Within ML-r2SCAN, the (010) surface of CdTa2O6 in Pbcn is found to have an ionization energy of 7.77 eV.
Within ML-r2SCAN, the (310) surface of RbSi3BO8 in C2 is found to have an ionization energy of 6.21 eV.
Within ML-r2SCAN, the (210) surface of MgH2 in Pbca is found to have an ionization energy of 5.84 eV.
Within ML-r2SCAN, the AlInAg₂Te₂Se₂(0 1 0) surface in Pc is found to have an ionization energy of 5.61 eV.
Within ML-r2SCAN+rVV10, the TiTl₂S₃(0 0 1) surface in P2₁ is found to have an ionization energy of 5.41 eV.
Within ML-r2SCAN, the BiGeS₄(1 0 1̄) surface in P2₁/c is found to have an ionization energy of 5.98 eV.
the CaKSeF(0 0 1) surface in Pnma was studied in ML-r2SCAN, where its ionization energy equals 4.35 eV.
Within ML-r2SCAN, the (010) surface of Mg2HgCdS4 in Pmn21 is found to have an ionization energy of 6.57 eV.
Within ML-r2SCAN+rVV10, the (10-14) surface of RbSbS2 in R-3m is found to have an ionization energy of 4.05 eV.
Within ML-r2SCAN, the (010) surface of YAl4N5 in Pmn21 is found to have an ionization energy of 3.63 eV.
The (11-20) surface of Al2Zr3Ge2O13 in P312 was studied in ML-r2SCAN, where its ionization energy equals 7.25 eV.
Within ML-r2SCAN, the ordered Mg₀.₅Zn₀.₅O(0 1 0) surface in Cmce is found to have an ionization energy of 5.73 eV.
Within ML-r2SCAN, the WHo₆N₆Cl₆(1 0 0) surface in P2/m (remark: 4f levels left out) is found to have an ionization energy of 6.21 eV.
the NiAs₂O₆(0001) surface in P3̄1m was studied in ML-r2SCAN, where its ionization energy equals 6.61 eV.
Within ML-r2SCAN, the ZrLiH₃S₂O₁₀(1 0 0) surface in Pna2₁ is found to have an ionization energy of 7.78 eV.
the CaBaSi(0 0 1) surface in Pnma was studied in ML-PBEsol, where its ionization energy equals 2.14 eV.